# Surrogate-model predictions (not first-principles results)

amorphous Cr51Al34Si15 oxynitride with 50% N | ML-r2SCAN (remark: a learned potential made the glass) | static dielectric constant: 13.9
melt-quenched amorphous Hf0.83Al0.09Ti0.08Ox | ML-r²SCAN+rVV10 (remark: a learned potential made the glass) | energy of formation: -3.65 eV/atom
NiAl(110) on Cu2O(111) (cuprite structure) | ML-r²SCAN+rVV10 with HSE06 band edges | φBn: 0.92 eV
Pd(111) on Sn-ended Zr2SnC(0001) (211 MAX structure) | ML-r²SCAN+rVV10 (remark: this method failed a lab check) | ideal work of separation (W_sep): 3.68 J/m²
Ru19Zr5P12 (P-62m, #189) | ML-r2SCAN | unscreened plasma frequency: 1.80 eV
melt-quenched amorphous gallium yttrium strontium oxynitride (Ga0.47Y0.42Sr0.11O1.258N0.124) | ML-r2SCAN (remark: a learned potential made the glass) | ΔEf: -2.77 eV/atom
Be2BaGe2O7 (Pmn2_1, #31), vacant Be site (VBe) | ML-r²SCAN with HSE06 band edges (remark: further charges may be stable) | acceptor ionization energy (0/−1): 1.99 eV
GaGeIrSe2 (C2/m, #12) | ML-r²SCAN+rVV10 | predicted Eg: 0.51 eV